Machine-learning estimates, not calculations

ML-estimated HSE gives O on N's site next to interstitial Mn in wurtzite AlN (P63mc) a binding energy of the complex (isolated defects minus complex) for O_N^• + Mn_i^× ⇌ (O_N-Mn_i)^• of 0.34 eV.
estimated HSE predicts that the lithium–lithium complex (Li_i–Li_i) in alpha-quartz SiO2 (P3221) has a binding energy of the complex (isolated defects minus complex) for Li_i^• + Li_i^• ⇌ (Li_i-Li_i)^•• of -1.17 eV.
ML-predicted HSE predicts that the sodium–vacancy complex (Na_i–Va_O) in θ-Al2O3 (C2/m) has a binding energy of the complex (isolated defects minus complex) for Va_O^•• + Na_i^• ⇌ (Va_O-Na_i)^••• of -0.77 eV.
surrogate HSE predicts that the copper–chlorine complex (Cu_Ga–Cl_P) in cubic GaP has a binding energy of the complex (isolated defects minus complex) for Cl_P^• + Cu_Ga′′ ⇌ (Cl_P-Cu_Ga)′ of 1.45 eV.